# Predictions of a model fitted to DFT for possibly hypothetical materials

## Ca7Si13 (P-3m1)
ML-DFT (r2SCAN) results
plasma energy ħω_p: 2.39 eV

## Ge6PtY2 (Amm2)
ML-r2SCAN, from the Fermi surface results
mean plasma frequency: 4.16 eV

## Y2PtZn (P4/mmm)
ML-DFT (r2SCAN) results
plasma energy ħω_p: 4.78 eV

## Mg12Ti5MnAl3 (C2)
ML-DFT (r2SCAN) results
plasma energy ħω_p: 2.09 eV